Machine-learning estimates, not calculations

Calculations on phosphorus incorporated on the aluminum sublattice complexed with titanium incorporated on the aluminum sublattice (PAl–TiAl) in AlN (aluminum nitride) with ML-HSE06 (remark: shallow levels aren't counted) yield a transition level above valence band (0/-1) of 4.76 eV.

With surrogate HSE06, we obtain for phosphorus incorporated on the oxygen sublattice complexed with cobalt at an interstitial site (P(O)–Coᵢ) in baddeleyite-type hafnium oxide (remark: shallow levels aren't counted) a transition level above valence band (+4/+2) of 1.91 eV.

Calculations on Va(Si)-mediated Fe(Si) diffusion in 4H-silicon carbide (singly negative) with ML-predicted HSE06 yield a migration barrier of 3.82 eV.

Calculations on tin incorporated on the molybdenum sublattice complexed with lithium at an interstitial site (Sn(Mo)–Liᵢ) in 2H-molybdenum disulfide [P6₃/mmc] with estimated HSE06 yield a binding energy (positive if they attract) (Sn_Mo(-2) + Li_i(+1) → Sn_Mo–Li_i(-1)) of 0.95 eV.

Calculations on Moᵢ migration in InP (indium phosphide) (singly positive) with ML-r2SCAN yield a migration barrier of 1.1 eV.

Calculations on germanium incorporated on the aluminum sublattice complexed with lithium at an interstitial site (Ge(Al)–Liᵢ) in α-alumina [R3̄c] with surrogate HSE06 (remark: shallow levels aren't counted) yield a transition level below conduction band (+2/0) of 3.13 eV.

Calculations on fluorine incorporated on the oxygen sublattice complexed with gallium incorporated on the silicon sublattice (FO–GaSi) in Si₂N₂O (disilicon dinitride oxide) [Cmc2₁] with ML-HSE06 (remark: shallow levels aren't counted) yield a transition level above valence band (0/-2) of 4.85 eV.

With ML-estimated HSE06, we obtain for Tiᵢ migration in GaSb (gallium antimonide) (singly positive) a migration barrier of 1.31 eV.

Calculations on boron incorporated on the scandium sublattice complexed with rhenium incorporated on the scandium sublattice (BSc–ReSc) in cubic scandium oxide [Ia3̄] with ML-estimated HSE06 (remark: shallow levels aren't counted) yield a transition level above valence band (+3/+2) of 1.54 eV.

With estimated HSE06, we obtain for Ca on Ga's site next to F on As's site in CuAu-I ordered InGaAs2 [P-4m2] (an ordered alloy) a binding energy (positive if they attract) (Ca_Ga(-1) + F_As(+2) → Ca_Ga–F_As(+1)) of 1.66 eV.

With ML-estimated HSE06, we obtain for N on O's site next to interstitial C in α-quartz SiO2 [P3221] a binding energy (positive if they attract) (N_O(0) + C_i(+2) → N_O–C_i(+2)) of 2.68 eV.

With estimated r2SCAN, we obtain for Va(Ni)-mediated F(Ni) diffusion in fluorite-type nickel disilicide a migration barrier of 2.56 eV.

With surrogate r2SCAN, we obtain for Cr migration by the interstitial mechanism in Si3N4 [P63/m] (β-phase, charge 0) a migration barrier of 0.52 eV.

With ML-predicted HSE06, we obtain for tantalum incorporated on the tin sublattice complexed with fluorine at an interstitial site (Ta(Sn)–Fᵢ) in α-tin monoxide [P4/nmm] a binding energy (positive if they attract) (Ta_Sn(+1) + F_i(-1) → Ta_Sn–F_i(0)) of 0.51 eV.

With ML-estimated HSE06, we obtain for arsenic incorporated on the nitrogen sublattice complexed with strontium incorporated on the gallium sublattice (AsN–SrGa) in GaN (gallium nitride) a binding energy (positive if they attract) (As_N(+1) + Sr_Ga(+1) + h⁺ → As_N–Sr_Ga(+3)) of 1.18 eV.

With ML-r2SCAN, we obtain for Cᵢ migration in cuprite cuprous oxide (doubly positive) a migration barrier of 1.1 eV.

With surrogate HSE06, we obtain for lanthanum incorporated on the gallium sublattice complexed with nitrogen incorporated on the oxygen sublattice (LaGa–NO) in β-gallium oxide a binding energy (positive if they attract) (La_Ga(0) + N_O(+4) → La_Ga–N_O(+4)) of -0.32 eV.

Calculations on Taᵢ migration in orthorhombic yttrium fluoride (doubly positive) with ML-predicted r2SCAN yield a migration barrier of 1.74 eV.

Calculations on Ca on Ti's site next to Sn on Ti's site in rutile TiO2 [P42/mnm] with ML-HSE06 yield a binding energy (positive if they attract) (between neutral defects) of 0.04 eV.

Calculations on carbon incorporated on the phosphorus sublattice complexed with oxygen incorporated on the phosphorus sublattice (CP–OP) in GaP (gallium phosphide) with ML-predicted HSE06 (remark: shallow levels aren't counted) yield a transition level above valence band (0/-1) of 1.74 eV.

With ML-predicted HSE06, we obtain for a substitutional tellurium dopant complexed with lithium at an interstitial site (Te(Ge)–Liᵢ) in Ge (germanium) a binding energy (positive if they attract) (between neutral defects) of 0.06 eV.

With ML-r2SCAN, we obtain for Beᵢ migration in hexagonal lanthanum oxide (net charge 0) a migration barrier of 1.07 eV.

Calculations on Ruᵢ migration in hexagonal boron nitride (net charge 0) with surrogate r2SCAN yield a migration barrier of 0.31 eV.

Calculations on N on Se's site next to P on W's site in 2H-WSe2 [P63/mmc] with ML-estimated HSE06 yield a binding energy (positive if they attract) (N_Se(0) + P_W(0) → N_Se–P_W(0)) of 0.37 eV.